| formula | symmetry | method | bulk modulus K [GPa] |
|---|---|---|---|
| FrScSnTe$_{3}$ | P3m1 | ML-r2SCAN+rVV10 | 33.9 |